Values estimated by a neural network

amorphous As4Ge4Si11Te81 by ML-HSE06 hybrid DFT (remark: a learned potential made the glass) -> estimated electronic band gap ignoring tail states 1.34 eV
amorphous silicon scandium oxynitride (Sc/(Si+Sc) = 0.16, N/(N+O) = 0.2) by ML-r2SCAN meta-GGA (remark: a learned potential made the glass) -> estimated E$_{gap}$ (incl. tail states) 3.43 eV
amorphous Sb69Ta31 oxynitride with 7% N by ML-HSE06 hybrid DFT (remark: a learned potential made the glass) -> estimated E$_{gap}$ (incl. tail states) 3.42 eV
a-Si$_{0.42}$Sc$_{0.36}$La$_{0.22}$O$_{1.71}$ by ML-HSE06 hybrid DFT (remark: a learned potential made the glass) -> estimated E$_{gap}$ (incl. tail states) 5.64 eV
a-Ge$_{0.21}$Si$_{0.16}$Sb$_{0.15}$Te$_{0.2}$Se$_{0.28}$ by ML-r2SCAN+D3 (remark: a learned potential made the glass) -> estimated electronic band gap ignoring tail states 1.28 eV
amorphous Se65Y35 oxynitride with 37% N by ML-HSE06 hybrid DFT (remark: a learned potential made the glass) -> estimated E$_{gap}$ (incl. tail states) 3.40 eV
a-Si$_{0.74}$Mg$_{0.26}$O$_{1.74}$ by ML-r2SCAN meta-GGA (remark: a learned potential made the glass) -> estimated E$_{gap}$ (incl. tail states) 4.45 eV
amorphous Sb17Ga7As7Te69 by ML-r2SCAN+D3 (remark: a learned potential made the glass) -> estimated electronic band gap ignoring tail states 0.93 eV
amorphous silicon tantalum yttrium oxynitride (Ta/(Si+Ta+Y) = 0.35, Y/(Si+Ta+Y) = 0.03, N/(N+O) = 0.31) by ML-HSE06 hybrid DFT (remark: a learned potential made the glass) -> estimated E$_{gap}$ (incl. tail states) 3.39 eV
a-Ge$_{0.24}$As$_{0.31}$Se$_{0.29}$S$_{0.16}$ by ML-HSE06 hybrid DFT (remark: a learned potential made the glass) -> estimated electronic band gap ignoring tail states 2.01 eV
a-Si$_{0.63}$Sc$_{0.22}$La$_{0.08}$Y$_{0.07}$O$_{1.81}$ by ML-r2SCAN meta-GGA (remark: a learned potential made the glass) -> estimated E$_{gap}$ (incl. tail states) 4.43 eV
a-B$_{0.92}$Al$_{0.08}$O$_x$ by ML-HSE06 hybrid DFT (remark: a learned potential made the glass) -> estimated E$_{gap}$ (incl. tail states) 5.96 eV